Estimates for ideal, clean interfaces

- Pm-3m SmRh(111) on Pm-3m TiRu(110): surrogate r2SCAN+rVV10 ideal work of separation 3.6 J m-2
- Fm-3m TaC(100) on R-3m B6As(10-11): surrogate r2SCAN+rVV10 (remark: this method failed a lab check: work of separation) ideal work of separation 1.6 J m-2